formula, symmetry, method, remark, result
ScPt3 on GaAs(110), -, ML-r2SCAN with HSE06 band edges, this method failed a lab check, barrier height ΦBn 0.57 eV
crystalline Ag3Ca on amorphous HfSiO4, -, ML-DFT (r2SCAN), a learned potential made the glass, unrelaxed work of separation 1.71 J/m^2
a-Al2O3 with a SnRu metal gate, -, ML-DFT (r2SCAN), a learned potential made the glass; this method failed a lab check, effective work function of the metal on the dielectric 4.38 eV
RbNaHo2CdTe4S, "P-1, #2", ML-r2SCAN and r2SCAN+rVV10, -, static dielectric constant κ 12.6